About these data: all values are estimated by a machine-learned model of the named method and are neither calculated nor measured. Some random noise has been added.

Density functional theory with ML-predicted HSE06 puts the pair dissociation energy (energy needed to split the neutral pair into isolated neutral defects) for an added Hf atom on top of the layer immediately neighbouring F at a site normally held by Se in monolayer WSe2 at 3.69 eV.
In the case of a defect pair in monolayer WS2 with a single Li adatom next to substitutional Mn on the W site, the defect-pair binding energy (all species neutral, positive for attraction) from ML-predicted HSE06 is 1.8 eV.
In this work, the binding energy (neutral pair relative to its separate neutral parts, positive if bound) for an extra vanadium atom between lattice sites next to the Ni interstitial in monoclinic HfO2 at the ML-predicted HSE06 level is -0.5 eV.
The table lists the ML-predicted HSE06 binding energy (energy released when two neutral defects form a neutral pair) for the 1NN complex of Br at a site normally held by O with one P atom in place of a host Ge atom in GeO2 (P3121) as about 0.69 eV.
ML-predicted HSE06 predicts the neutral complex binding energy for Mn at an interstitial site paired with Al at an interstitial site at nearest-neighbour distance in HfSiO4 to be -0.4 eV.
Note on substitutional Te on the As site directly beside the Sb-on-As substitution in BAs (F-43m): pair dissociation energy (energy needed to split the neutral pair into isolated neutral defects) with ML-predicted HSE06 is 0.2 eV.
For interstitial Au immediately neighbouring Ni on the Hf sublattice in hafnon, HfSiO4, ML-predicted HSE06 gives the neutral complex binding energy as 3.91 eV.
The pairing energy (isolated neutral defects minus neutral pair, positive if bound) that ML-predicted HSE06 assigns to monolayer MoSe2 with a single B adatom sitting right next to a single Cu adatom is 1.58 eV.
The ML-predicted HSE06 functional places the association energy (energy released on pairing, with all species neutral) for P at a site normally held by Se and substitutional B on the Mo site in adjacent positions in the monolayer MoSe2 lattice at about 1.40 eV.
With exchange and correlation described by ML-predicted HSE06, the binding energy (drop in energy from two distant neutral defects to one neutral pair) for Pt on the Hf sublattice as a nearest neighbour of an extra Cl atom between lattice sites in hafnon, HfSiO4 is about 2.97 eV.
For reference, the ML-predicted HSE06 pair binding energy (neutral charge states, negative if unbound) for a pair of adjacent defects in GaN comprising an extra Au atom between lattice sites and the O interstitial is 1.3 eV.
In the case of zinc-blende BAs containing one N atom in place of a host As atom and a single Si atom replacing B as nearest neighbours (remark: all defects neutral), the defect-pair binding energy from ML-predicted HSE06 is about 1.72 eV.
Using ML-predicted HSE06, we find that the defect-pair binding energy (all species neutral, positive for attraction) for interstitial W as a nearest neighbour of interstitial H in SnO2 is 0.0 eV.
